Machine-learning estimates, not calculations

compound, method, remark, work of separation [J/m^2]
P6/mmm YB2(11-20) on P4/mmm MnAl(201), ML-estimated r2SCAN+rVV10, -, 2.99
cubic Th(111) deposited on rhombohedral ScCl3(0001), ML-estimated r2SCAN+rVV10, this method failed a lab check: work of separation, 0.54
cubic Nb3Pt(100) deposited on orthorhombic YGe(010), ML-estimated r2SCAN+rVV10, -, 3.32
rhombohedral Sb(0001) deposited on orthorhombic ZrGe2(001), ML-estimated r2SCAN+rVV10, -, 0.74
orthorhombic LaGaO3(001) deposited on cubic PbTiO3(110), ML-estimated r2SCAN+rVV10, -, 2.86
Nb-terminated NbB2(0001) with a Pt(111) overlayer, ML-estimated r2SCAN+rVV10, "this method has passed no lab check, and failed one on pairs that react", 6.14
hexagonal Re(0001) deposited on rhombohedral KNdS2(0001), ML-estimated r2SCAN+rVV10, this method failed a lab check: work of separation, 0.5
hexagonal PtSn(10-10) deposited on tetragonal BaHfN2(001), ML-estimated r2SCAN+rVV10, this method failed a lab check: work of separation, 1.34
Pt(001) on Zr-ended CaZrO3(010) (orthorhombic perovskite structure), ML-estimated r2SCAN+rVV10, this method failed a lab check: a work of adhesion's change between two substrates, 1.85
rock salt-structured TaN(110) with a Sr(001) overlayer, ML-estimated r2SCAN+rVV10, "this method has passed no lab check, and failed one on pairs that react", 2.48
tetragonal AlInP2(001) [zincblende (100)] deposited on cubic SrZrO3(110), ML-estimated r2SCAN+rVV10, -, 0.78
CoSi2(110) with an Al(111) overlayer, ML-estimated r2SCAN+rVV10, "this method has passed no lab check, and failed one on pairs that react", 2.58
cubic Cs(111) deposited on orthorhombic SrCaSi(100), ML-estimated r2SCAN+rVV10, this method failed a lab check: work of separation, 0.39
cubic ZrN(100) deposited on hexagonal Ti2GaC(10-10), ML-estimated r2SCAN+rVV10, -, 1.44
cubic Ir(111) deposited on monoclinic YNbO4(010), ML-estimated r2SCAN+rVV10, this method failed a lab check: work of separation, 0.89
Pnma Nb2C(100) on R-3m Y2C(0001), ML-estimated r2SCAN+rVV10, -, 2.31
rhombohedral NaLuS2(10-14) deposited on cubic LiF(100), ML-estimated r2SCAN+rVV10, -, 0.46
Pm-3m LaCd(110) on P4/nmm CaHCl(001), ML-estimated r2SCAN+rVV10, this method failed a lab check: work of separation, 0.45
hexagonal LaGa2(10-11) deposited on cubic BeSe(110), ML-estimated r2SCAN+rVV10, this method failed a lab check: work of separation, 0.82
hexagonal CdS(11-20) deposited on tetragonal KInTe2(110), ML-estimated r2SCAN+rVV10, -, 0.41
hexagonal Ru7B3(10-10) deposited on rhombohedral Y2C(0001), ML-estimated r2SCAN+rVV10, -, 3.58
orthorhombic HfGeTe4(010) deposited on tetragonal CdZnTe2(100) [zincblende (110)], ML-estimated r2SCAN+rVV10, -, 0.16
orthorhombic NbB(010) deposited on rhombohedral ZnPdF6(01-12), ML-estimated r2SCAN+rVV10, this method failed a lab check: work of separation, 5.92
tetragonal BaNb7O9(001) deposited on hexagonal Nb4AlC3(0001), ML-estimated r2SCAN+rVV10, -, 1.87